A fitted model's guesses for materials that may not exist.

When Th<sub>2</sub>CCl<sub>3</sub> (C2/m, monoclinic) is calculated with ML-r2SCAN shifted to the HSE06 gap with spin–orbit coupling, the refractive index at 589 nm is 2.45.
When CrRbAs<sub>2</sub>S<sub>7</sub> (P1, triclinic) is calculated with ML-r²SCAN, the isochoric specific heat at 298 K is 0.480 J/(g K).